nickel palladium selenide NiPd2Se4 in Pccn / ML-r2SCAN meta-GGA / worst-axis resistivity scaling figure of merit ρ0 × λ: 39.7 ×10⁻¹⁶ Ω m²
sodium europium iron nitride NaEu2Fe2N3 in C2/c / ML-r2SCAN meta-GGA / worst-axis resistivity scaling figure of merit ρ0 × λ: 344 ×10⁻¹⁶ Ω m²
Sc2MoAg intermetallic in P4/mmm / ML-r2SCAN meta-GGA / worst-axis resistivity scaling figure of merit ρ0 × λ: 13.7 ×10⁻¹⁶ Ω m²
Tm2HfTi12Ga4Ni2 in P-62m / ML-r2SCAN meta-GGA / worst-axis resistivity scaling figure of merit ρ0 × λ: 56 ×10⁻¹⁶ Ω m²
lanthanum manganese palladium antimonide La2MnPd3Sb4 in P-4m2 / ML-r2SCAN meta-GGA / worst-axis resistivity scaling figure of merit ρ0 × λ: 75 ×10⁻¹⁶ Ω m²
Ta3Mn8W intermetallic in P3m1 / ML-r2SCAN meta-GGA / worst-axis resistivity scaling figure of merit ρ0 × λ: 41.0 ×10⁻¹⁶ Ω m²
IrIn2Sn8 intermetallic in P-1 / ML-r2SCAN meta-GGA / worst-axis resistivity scaling figure of merit ρ0 × λ: 26.7 ×10⁻¹⁶ Ω m²
In2MnAl intermetallic in P4/mmm / ML-r2SCAN meta-GGA / worst-axis resistivity scaling figure of merit ρ0 × λ: 15.7 ×10⁻¹⁶ Ω m²